* C4H5AgO4S2 in #2: ML-HSE06 predicted least direct gap 4.0 eV